# Predictions of a model fitted to DFT for known or invented materials (not simulated directly)

TlMgSbTe3 [Cmc2_1], (110) surface / ML-r2SCAN+rVV10 / surface energy 0.31 J/m2